Surrogate-model predictions

1. silicon (Si), vacancy-mediated nickel diffusion on the silicon sublattice, charge state +1: ML-predicted r²SCAN migration barrier 1.21 eV
2. HfO2 (Pca21), Be on Hf's site next to Sc on Hf's site: surrogate HSE (remark: shallow levels aren't counted) E_CBM - E(−1/−3) 4.25 eV
3. 4H-silicon carbide (P6_3mc), tellurium-chlorine pair (TeC–ClC): surrogate HSE pairing energy (Cl_C[+1] + Te_C[+2] -> (Cl_C-Te_C)[+3], isolated defects minus complex) -0.41 eV